Task: estimate the ML-DFT (r2SCAN) result for Ti3MoN2 in C2/c.
Answer: electron-phonon resistivity at 300 K 38.9 micro-ohm cm

Q: What does ML-hybrid DFT (HSE06) give for amorphous Si63La30Ti7 oxide (remark: a learned potential made the glass)?
A: The estimated bandgap energy with band tails included is 5.11 eV.

Q: What does ML-hybrid DFT (HSE06) give for Ba8Ca3O13 in P1, #1?
A: The estimated VBM–CBM gap is 3.69 eV.

Task: estimate the ML-DFT (PBEsol) result for Fe10CoSi4Ni in Pmma, #51.
Answer: electron-phonon resistivity at 300 K 33.6 micro-ohm cm

Task: estimate the ML-DFT (r2SCAN) result for amorphous Si41Al27La27Ta5 oxide (remark: a learned potential made the glass).
Answer: estimated bandgap energy with band tails included 4.36 eV

Task: estimate the ML-r2SCAN+rVV10 with HSE06 band edges result for the point defect Cs_S in Cs3Li2CuSeS2 in Pmmn, #59 (remark: further charges may be stable).
Answer: (0/-1) level relative to the valence band maximum 2.11 eV

Q: What does ML-DFT (r2SCAN) give for Ho2Mg3Ni6As6 in Im-3m, #229?
A: The bulk modulus B is 115 GPa.

Task: estimate the ML model of the study of adsorption in HSE06 (starting from r2SCAN's structures) result for Co2Ge5(0001) surface in P-3m1, #164.
Answer: hydrogen adsorption energy calculated with the HSE06 hybrid functional -0.01 eV